Estimates, from a fitted model

For each compound: ML-estimated bulk modulus [gigapascals]; ML-estimated Young's modulus [GPa]; ML-estimated volume per atom [Å³]
LuAu3B: 140 107 16.42
LiLaGe3O8: 98 107 12.92
BaMn2: 34.6 39.9 25.4
calcium iron hydride (Fm-3m, no. 225): 62 115 9.70
cobalt(III) oxide: 236 295 8.95
germanium monoxide: 39.6 74 15.04
germanium dichloride: 19.2 22.8 26.0
SrNaF3 (Pm-3m, no. 221): 54 72 15.10
Ti0.66Fe0.34: 146 127 14.77
AgAuSe4: 37.0 42.7 23.1
Eu11Zn6Sb12: 42.8 65 29.6
PtI2: 21.7 26.9 32.3
CrCoC2: 250 346 8.69
ZnSiGe2S5: 31.2 49.1 22.2
cobalt metastannate: 178 188 11.24
SnAsS: 35.4 54 23.7
SbN3F2: 13.8 23.1 16.08
GaAs0.16Sb0.84: 60 85 27.4
Zr3Ge2: 126 204 19.36
Rb4Ca3Hg6Se8S3: 28.2 35.5 29.3
NaPO2: 35.8 49.0 13.83
Hf7B3: 151 226 16.55
Ni2ZrSe4: 67 82 19.13
ErK4O5Sb: 39.5 49.5 19.20
CoCs5N6: 17.0 19.2 27.9
CuSi (Pm-3m, no. 221): 115 127 13.34
Mg0.97Mn0.03O2H2: 41.1 87 8.18
BaBiBrO2: 40.0 49.5 22.8
TmMn2Ge2: 97 135 17.07
SbON: 27.8 45.5 17.89
NdMnAsO0.92F0.08 (P4/nmm, no. 129): 75 97 18.43